# Output of a DFT surrogate for possibly hypothetical materials

Formula	Space group	System	Theory	Result
(100)-oriented tetragonal CuInS$_4$Sr$_2$ surface	I-4, #82	-	ML-r²SCAN	ionization potential 5.0 eV
monoclinic CH$_6$N$_6$O	P2$_1$/c, #14	at 300 K	ML-r²SCAN	lattice thermal conductivity without isotope scattering 2.5 W/(m·K)